Machine-learning estimates for known or invented materials (not first-principles results)

At the ML-DD-RSH-CAM level, Al on Zn's site in AgZn2GaO4 (space group I-42m) (remark: further charges may be stable) shows an E_c − ε(+/0) of 0.2 eV. At the ML-DD-RSH-CAM level, interstitial B in RbBH4 (space group P42/nmc) (remark: further charges may be stable) shows an E_c − ε(+/0) of 3.3 eV. According to ML-DD-RSH-CAM, an I dopant on a Se site (I_Se) in PtGeSe (space group Pca21) (remark: further charges may be stable) has an E_c − ε(+/0) of 0.0 eV. According to ML-HSE06, In on Ga's site in GaAl3P4 (space group P-43m) (remark: further charges may be stable) has an E_c − ε(+/0) of 2.6 eV. At the ML-DD-RSH-CAM level, substitutional F (F_S) in S (space group P3121) (remark: further charges may be stable) shows an E_c − ε(+/0) of 2.5 eV. According to ML-HSE06, a Te dopant on a Sb site (Te_Sb) in Sr4Sb2O9 (space group P63/m) (remark: further charges may be stable) has an E_c − ε(+/0) of 1.3 eV. At the ML-r2SCAN+rVV10 with HSE06 band edges level, Se on I's site in ReI3 (space group P21/m) (remark: further charges may be stable) shows an E_c − ε(+/0) of 1.2 eV. At the ML-r2SCAN with HSE06 band edges level, Si on Cd's site in Cu2CdSiS4 (space group Pmn21) (remark: further charges may be stable) shows an E_c − ε(+/0) of 1.3 eV.